A fitted model's guesses for known or invented materials.

Q: What does ML-r2SCAN+U give for F11Hf2NaV in #12?
A: The modulus of rigidity is 29.4 GPa.

Q: What does ML-r²SCAN give for Fe6Gd2Mg5Pr2Sc5 in #15 (remark: 4f levels left out)?
A: The predicted band-gap energy is 0.00 eV.

Q: What does ML-r2SCAN with HSE06's shift give for amorphous 54ZrO2-46WO3 (mol%) (remark: a learned potential made the glass; this method failed a lab check)?
A: The predicted optical band gap (Tauc) is 4.20 eV.

Q: What does ML-r2SCAN+rVV10 with HSE06 band edges give for a tetragonal germanium dioxide (100)/cubic strontium oxide (100) junction?
A: The E_v(GeO2) - E_v(SrO) is -3.10 eV.

Q: What does ML-r²SCAN give for Mg4Ga13Ni2Ir10Pd2 in P-31c?
A: The heat of formation is -0.52 eV atom⁻¹.

Q: What does ML-r2SCAN+rVV10 with HSE06 band edges give for β-Mo2N(101) deposited on rhombohedral KHoS2(10-14) (remark: this method failed a lab check; 4f levels left out)?
A: The n-type Schottky barrier height is 0.66 eV.

Q: What does ML-r2SCAN+U give for KMn2NaO8P2 in #115?
A: The predicted band-gap energy is 4.00 eV.

Task: estimate the ML-r²SCAN result for Mo3NbIn5 in P2.
Answer: modulus of rigidity 55 GPa

Task: estimate the ML-r²SCAN result for Ca3Ge2Ti2 in #71 (remark: without LO-TO splitting).
Answer: highest optical phonon frequency at Γ 286 cm^-1

Task: estimate the ML-r2SCAN with HSE06 band edges result for carbon on the nitrogen site in Ca6GaN5 in #193 (remark: further charges may be stable).
Answer: E(0/-1) - E_VBM 1.46 eV

Q: What does an ML model of a dielectric-dependent hybrid with spin–orbit coupling give for the Ag0.5K0.5NbO3/barium stannate heterojunction, strained to LaScO3 (001) (remark: this method failed a lab check)?
A: The E_c(BaSnO3) - E_c(K0.5Ag0.5NbO3) is -0.03 eV.

Task: estimate the ML-r2SCAN+rVV10 with HSE06 band edges result for P63/mmc MnAs(10-10) on I-42d ZnGeP2(110) (remark: this method failed a lab check).
Answer: n-type Schottky barrier height 1.07 eV

Task: estimate the ML-r2SCAN+rVV10 result for amorphous 46Al2O3-42.3SiO2-11.7MgO (mol%) (remark: a learned potential made the glass).
Answer: formation energy -3.11 eV atom⁻¹

Task: estimate the ML-r2SCAN+rVV10 with HSE06 band edges result for Fm-3m Cu(110) on R-3m B6P(0001) (remark: this method failed a lab check).
Answer: n-type Schottky barrier height 1.45 eV

Q: What does ML-r²SCAN give for La2MnPd3Si4 in #115?
A: The modulus of rigidity is 57 GPa.

Q: What does ML-r2SCAN+rVV10 give for cubic cobalt monosilicide (111) grown on cubic zirconia(111) (remark: this method failed a lab check)?
A: The interfacial work of separation is 1.64 J/m2.

Q: What does ML-r²SCAN give for La2SSb (10-14) in #166?
A: The E_surf is 0.53 J/m2.

Q: What does ML-r2SCAN with HSE06 band edges give for aluminum on the germanium site in GeMgO3 in #63 (remark: further charges may be stable)?
A: The E(0/-1) - E_VBM is 1.42 eV.

Q: What does ML-r2SCAN with HSE06 band edges give for an oxygen interstitial in LiNbO3 in #161 (under the most favorable growth conditions for the defect) (remark: further charges may be stable)?
A: The ΔH_f (E_F = E_VBM + E_g/2) is 2.80 eV.

Q: What does ML-r2SCAN with HSE06 band edges give for a Mg2Cu contact to β-Ga2O3(100) (remark: this method failed a lab check)?
A: The n-type Schottky barrier height is 0.06 eV.

Task: estimate the ML-r²SCAN result for BHO2 (10-1) in #4.
Answer: ionization energy 8.28 eV

Q: What does ML-r²SCAN give for CaGe4Sr3Zn4 in #194?
A: The electrical resistivity at 300 K is 78 μΩ-cm.

Q: What does ML-r²SCAN give for CaBeCl4 in I41/amd?
A: The high-frequency dielectric constant ε_∞ (r2SCAN) is 2.85.

Task: estimate the ML-r2SCAN+rVV10 with HSE06 band edges result for a trigonal beryllium fluoride (10-10)/orthorhombic dicalcium stannide (100) junction.
Answer: E_v(BeF2) - E_v(Ca2Sn) -7.25 eV

Task: estimate the ML model of a dielectric-dependent hybrid with spin–orbit coupling result for the β-Al0.5In0.25Ga1.25O3/β-In0.5Al0.5GaO3 heterojunction, strained to β-Al0.25In0.25Ga1.5O3 (−201) (remark: this method failed a lab check).
Answer: E_c(β-Al0.5In0.5GaO3) - E_c(β-Al0.5In0.25Ga1.25O3) -0.11 eV

Task: estimate the ML-r²SCAN result for an Er5Si3 contact to silicon(111), with interfacial Se.
Answer: interface energy E_int -0.22 J/m2

Task: estimate the ML-r2SCAN+rVV10 result for the (101) surface of Sb4TeSeO4 in P41212.
Answer: E_surf 0.34 J/m2

Task: estimate the ML-r2SCAN+rVV10 result for MgPb4S4Se in #12.
Answer: static k value 82

Q: What does ML-r2SCANh give for GeP2Sr in #122?
A: The static k value is 18.7.

Task: estimate the ML-HSE result for a-Ge26S14As7Te53 (remark: a learned potential made the glass).
Answer: predicted electronic band gap ignoring tail states 1.44 eV

Q: What does ML-r2SCAN+rVV10 give for CdIr2Se4 in P-3m1?
A: The predicted band-gap energy is 0.07 eV.

Task: estimate the ML-r²SCAN result for a dilute Si solute in β-Hf.
Answer: enthalpy of solution from the pure element -0.58 eV